ML estimates for known or invented materials (not first-principles results)

[ML-r²SCAN+rVV10] In2Ca3Sb4 in Pnnm: estimated logarithmic volume derivative of the minimum direct bandgap = 0.60 eV
[ML-r²SCAN] AuPdF6 in P21/c: estimated logarithmic volume derivative of the minimum direct bandgap = -0.26 eV
[ML-r²SCAN+U] ZrFeF7 in P42/n: estimated logarithmic volume derivative of the minimum direct bandgap = -0.79 eV
[ML-r²SCAN+U] Mn6SrO12 in C2/m: estimated logarithmic volume derivative of the minimum direct bandgap = 0.54 eV
[ML-r²SCAN+rVV10] B6H4HgN4S2 in C2/c: estimated logarithmic volume derivative of the minimum direct bandgap = 1.65 eV
[ML-r²SCAN] Bi2YO4F in P4/mmm: estimated logarithmic volume derivative of the minimum direct bandgap = 1.27 eV
[ML-r²SCAN+rVV10] C5H11RbO8S in P21: estimated logarithmic volume derivative of the minimum direct bandgap = -2.16 eV
[ML-r²SCAN] Cd9Nb4Ta2O24 in C2/c: estimated logarithmic volume derivative of the minimum direct bandgap = -3.04 eV
[ML-r²SCAN+rVV10] O2H8MnN10 in P21: estimated logarithmic volume derivative of the minimum direct bandgap = 1.78 eV
[ML-r²SCAN] Ra3N2 in C2: estimated logarithmic volume derivative of the minimum direct bandgap = -0.76 eV
[ML-r²SCAN+rVV10] Bi2Fr3Br9 in P-3m1: estimated logarithmic volume derivative of the minimum direct bandgap = 1.41 eV
[ML-r²SCAN] Li6SrBa2Se4S2 in P63/mmc: estimated logarithmic volume derivative of the minimum direct bandgap = 0.80 eV
[ML-r²SCAN+rVV10] BiFeTeCl4 in I-4: estimated logarithmic volume derivative of the minimum direct bandgap = 0.48 eV
[ML-r²SCAN+U] Re2CaBa4O12 in R-3m: estimated logarithmic volume derivative of the minimum direct bandgap = -0.69 eV
[ML-r²SCAN] IrGaLaO6 in P-31c: estimated logarithmic volume derivative of the minimum direct bandgap = 0.79 eV
[ML-r²SCAN+U+rVV10] Cs2PbBr4 in Pnma: estimated logarithmic volume derivative of the minimum direct bandgap = 1.12 eV